This document contains no calculations or measurements, only machine-learned estimates of what each named method would give. Some random noise has been added.

The entry for lithium incorporated on the aluminum sublattice adjacent to silicon incorporated on the nitrogen sublattice (Li_Al–Si_N) in 2H-aluminum nitride records the ML-predicted HSE complex binding energy (neutral defects, energy cost of separating the pair) as 5.4 eV.
The entry for a P–Sc defect pair (P$_{C}$–Sc$_{i}$) in 4H-SiC (P6$_3$mc, No. 186) records the ML-predicted HSE pairing energy for neutral pair from neutral constituents (energy cost of separating the pair) as about 1.1 eV.
According to ML-predicted HSE, the E_bind for neutral pair from neutral constituents (energy released on pairing) for interstitial Na paired with interstitial Fe in 3C-carborundum equals 2.10 eV.
The binding energy (positive if bound) for neutral defects that ML-predicted HSE assigns to a vacancy–manganese defect pair (V_O–Mn_i) in monoclinic InGaZnO4 (IGZO) (#10, compositionally ordered alloy) is 1.07 eV.
Next is a pair made of a La substitutional on Ca and a native F interstitial in cubic CaF$_2$ (Fm-3m, #225), where ML-predicted HSE puts the pairing energy (neutral pair from neutral constituents, positive means attraction) at 7.7 eV.
What does ML-predicted HSE give for the neutral complex binding energy of the first-neighbour pair formed by a single copper adatom and molybdenum occupying one W site in single-layer WSe2? 1.3 eV.
The ML-predicted HSE E_b (neutral pair from neutral constituents, energy released on pairing) for O on S's site next to interstitial Al in zinc-blende ZnS (F-43m) is 2.12 eV.
For a pair made of the copper interstitial and substitutional gold on the zinc site in zinc monoxide (ZnO), the pairing energy for neutral defects (energy released on pairing) expected from ML-predicted HSE is about 3.85 eV.
Within ML-predicted HSE, the binding energy (positive if they attract) (between neutral defects) for interstitial Cr next to interstitial Mn in 4H-SiC (P63mc) comes to 2.2 eV.
For the (Pdᵢ + Tiᵢ) complex in zinc-blende GaAs, we find the ML-predicted HSE pair binding energy for neutral defects (positive if bound) to be 1.06 eV.
Method: ML-predicted HSE; property: binding energy of the complex (neutral pair from neutral constituents, positive means attraction); structure: the Cl–Ru complex (Cl<sub>As</sub>–Ru<sub>Ga</sub>) in cubic GaAs; value: 0.3 eV.
Note on a vacancy of Y next to Ti on Y's site in cubic Y2O3 (Ia-3): binding energy (neutral pair from neutral constituents, positive means attraction) with ML-predicted HSE is about 4.3 eV.
Property: pairing energy for neutral defects (> 0 is attractive); system: a pair made of the chlorine interstitial and the aluminum interstitial in zinc-blende indium monophosphide (No. 216); ML-predicted HSE value: about 1.7 eV.
